Estimated by a model fitted to DFT

Calculations on Pm-3m YbIn(100) on F-43m InSb(110) with estimated r²SCAN+rVV10 (remark: this method failed a lab check: work of separation) yield a work of separation of 1.56 J/m2.

Calculations on L12 HfIr<sub>3</sub> (111) on top of trigonal HfS<sub>2</sub> (0001) with estimated r²SCAN+rVV10 (remark: this method failed a lab check: work of separation) yield a work of separation of 1.5 J/m2.